However they are worded, all statements below give machine-learned estimates of the named method's results, not calculations or measurements. Some random noise has been added.

Note on strontium (001) on BaO-terminated barium zirconate (001) (cubic perovskite type) with boron at an areal density of 11.0 nm^-2 where the two meet (remark: this method failed a lab check: a work of adhesion's change between two substrates): relaxed separation work (lower of the values for leaving the impurity on the film or on the substrate) with estimated r2SCAN+rVV10 is 0.8 J/m^2.
The estimated DFT (r2SCAN) prediction for the relaxed work of adhesion of the gold (001)/lithium metasilicate (100) (lithium metasilicate type) interface with a sheet density of 4.0e14 boron atoms per cm² (remark: not checked against measurements) is 0.2 J/m^2.
Applied to silver (111) deposited over 8.6e14 atoms/cm² of aluminum on titanium nitride (110) (rock salt type) (remark: not checked against measurements), estimated DFT (r2SCAN) gives the work of adhesion (energy per area to part the interface into relaxed surfaces, leaving the impurity where the energy is lower) as about 1.94 J/m^2.
As for sodium (110) on scandium oxide (110) (bixbyite type) with oxygen at a coverage of 1/3 ML between them (remark: this method failed a lab check: a work of adhesion's change between two substrates), the relaxed work of adhesion with estimated r2SCAN+rVV10 comes out at about 0.71 J/m^2.
The table lists the estimated r2SCAN+rVV10 work of separation for zirconium (0001) bonded to lanthanum oxide (0001) (A-type sesquioxide type) with 6.5 fluorine atoms per square nanometre in between (remark: this method failed a lab check: a work of adhesion's change between two substrates) as about 1.5 J/m^2.
For the interface between tin (100) and hafnium monosilicide (210) (FeB type) containing 7.5 chlorine atoms per square nanometre (remark: not checked against measurements), the interfacial work of separation expected from estimated DFT (r2SCAN) is 0.1 J/m^2.
Evaluating the relaxed film-substrate work of separation for tungsten (110) deposited over 4.9e14 manganese atoms per square centimetre on Mo-terminated dimolybdenum boride (001) (CuAl2 type) (remark: not checked against measurements) with estimated DFT (r2SCAN) gives 4.9 J/m^2.
Our estimated r2SCAN+rVV10 estimate of the relaxed adhesion energy (work per area to split the interface, minimized over which surface keeps the impurity) for cobalt (0001)/titanium dioxide (101) (rutile structure) with an amount of zirconium equivalent to 1/2 ML between film and substrate (remark: this method failed a lab check: a work of adhesion's change between two substrates) is 2.3 J/m^2.
Note on the tungsten (110)/TaN-terminated ditantalum nitride (10-11) (ε-Fe2N type) interface with oxygen at 0.80 monolayer coverage (remark: not checked against measurements): relaxed work of adhesion with estimated DFT (r2SCAN) is 1.99 J/m^2.
Estimated r2SCAN+rVV10 relaxed film-substrate work of separation for vanadium (110) on titanium dioxide (100) (rutile structure) with aluminum at a dose of 8.6e14 cm^-2 trapped beneath the film (remark: this method failed a lab check: a work of adhesion's change between two substrates): about 1.9 J/m^2.
For reference, the estimated r2SCAN+rVV10 impurity-modified work of separation for gold (111) on gallium oxide (11-20) (corundum structure) with oxygen at an areal density of 3.9 nm^-2 where the two meet (remark: this method failed a lab check: a work of adhesion's change between two substrates) is 1.3 J/m^2.
In the estimated DFT (r2SCAN) description of vanadium (110) on yttrium oxyfluoride (0001) (rhombohedral oxyfluoride type) with carbon impurities at 1.0e15 cm⁻² where the two meet (remark: not checked against measurements), the relaxed work of adhesion is 0.65 J/m^2.
Estimated DFT (r2SCAN) | the copper (111)/yttrium fluoride (010) (β-YF3 type) interface after the addition of a sheet density of 5.4e14 boron atoms per cm² (remark: not checked against measurements) | relaxed adhesion energy (work per area to split the interface, minimized over which surface keeps the impurity) | 0.2 J/m^2
For an interface holding 3.1 atoms of boron per square nanometre between silver (111) and Ti-terminated Ti2AlC (0001) (211 MAX type) (remark: not checked against measurements), estimated DFT (r2SCAN) gives the relaxed work of separation as 3.0 J/m^2.
Next is the copper (111)/titanium dioxide (110) (rutile structure) interface after the addition of 5.2 atoms of carbon per square nanometre (remark: not checked against measurements), where estimated DFT (r2SCAN) puts the relaxed work of separation (cost per unit area of detaching the film, with the impurity on the more favourable face) at 1.07 J/m^2.
We report the estimated DFT (r2SCAN) relaxed adhesion energy (work per area to split the interface, minimized over which surface keeps the impurity) for zirconium carbide (001) (rock salt type) coated with Al3Sc (111), with 6.8e14 atoms/cm² of hydrogen at the boundary (remark: not checked against measurements) as about 1.28 J/m^2.
Using estimated DFT (r2SCAN), we find that the interfacial work of separation (both surfaces relaxed, impurity retained by the one that binds it more strongly) for nickel (111) bonded to N-terminated ditantalum nitride (11-21) (ε-Fe2N type) with 0.58 ML of fluorine in between (remark: not checked against measurements) is 0.3 J/m^2.
